Estimates, from a fitted model

Just to confirm, the room-temperature ML-estimated E_g of EuAlS3 is 1.64 eV.
Importantly, the ML-estimated band gap of Pb0.26Fe0.74BiO2I is 1.66 eV.
The ML-estimated bandgap of CeCsTe2 equals 2.5 eV.
CuAlTe1.8S0.2 has an ML-estimated band gap of 2.22 electronvolts.
Bear in mind that CsSe2S6 has an ML-estimated band-gap energy of 1.96 eV.
KHgAsS3 is described by an ML-estimated band gap of 2.13 eV.
In BaPb0.97In0.03Br4O12 [P1, no. 1], ML-estimated band gap is 3.82 electron volts.
In Ag2In2GeS1.2Se4.8, ML-estimated band gap E_g is 1.59 eV.
Similarly, the ML-estimated forbidden gap of Mo2S0.94O0.06Br2 is 0.93 electronvolts.
The ML-estimated band gap of B3AsC15N9F15 (room temperature) is 3.79 eV.